Machine-learning estimates, not calculations

4H-SiC (P6_3mc), Be–Al defect pair (Be(i)–Al(C)) / ML-HSE06 / pairing energy ((Al(C)–Be(i))⁺ formed from Al(C)⁻ + Be(i)²⁺, > 0 is attractive): 2.07 eV